{"formula": "SrV2O6 (100) on a CuInSe2 (101) substrate", "xc": "ML-r2SCAN+rVV10 with HSE06 band edges", "conduction band offset of SrV2O6 with respect to CuInSe2 [eV]": 0.06}
{"formula": "CaCN2 (01-12) on a ThOS (001) substrate", "xc": "ML-r2SCAN+rVV10 with HSE06 band edges", "conduction band offset of CaCN2 with respect to ThOS [eV]": 3.11}
{"formula": "P-3m1 Hf2N2S(0001) on P4/nmm BiOF(001)", "xc": "ML-r2SCAN+rVV10 with HSE06 band edges", "conduction band offset of Hf2N2S with respect to BiOF [eV]": 0.22}
{"formula": "LuTaO4 (010) on a La2O2S (0001) substrate", "xc": "ML-r2SCAN+rVV10 with HSE06 band edges", "conduction band offset of LuTaO4 with respect to La2O2S [eV]": -0.11}
{"formula": "La2O2Te (102) on a cubic ZrO2 (111) substrate", "xc": "ML-r2SCAN+rVV10 with HSE06 band edges", "conduction band offset of La2O2Te with respect to ZrO2 [eV]": 1.04}
{"formula": "TiS3 (001) on a CoAl2O4 (100) substrate", "xc": "ML-r2SCAN+rVV10 with HSE06 band edges", "conduction band offset of TiS3 with respect to CoAl2O4 [eV]": -2.40}
{"formula": "Li3P (0001) on a CaSc2O4 (001) substrate", "xc": "ML-r2SCAN+rVV10 with HSE06 band edges", "conduction band offset of Li3P with respect to CaSc2O4 [eV]": -0.90}
{"formula": "BaTe2 (112) on a cubic C (100) substrate", "xc": "ML-r2SCAN+rVV10 with HSE06 band edges", "conduction band offset of BaTe2 with respect to C [eV]": -3.19}
{"formula": "hexagonal GaN (0001)B on a BiInO3 (110) substrate", "xc": "ML-r2SCAN+rVV10 with HSE06 band edges", "conduction band offset of GaN with respect to BiInO3 [eV]": -0.40}
{"formula": "KF (100) on a PtS (110) substrate", "xc": "ML-r2SCAN+rVV10 with HSE06 band edges", "conduction band offset of KF with respect to PtS [eV]": 2.55}
{"formula": "LaCuOSe (100) on a cubic C (111) substrate", "xc": "ML-r2SCAN+rVV10 with HSE06 band edges", "conduction band offset of LaCuOSe with respect to C [eV]": -1.80}
{"formula": "SrAs (10-10) on a Ba2OTe (001) substrate, coincidence cell 2", "xc": "ML-r2SCAN+rVV10 with HSE06 band edges", "conduction band offset of SrAs with respect to Ba2OTe [eV]": -0.49}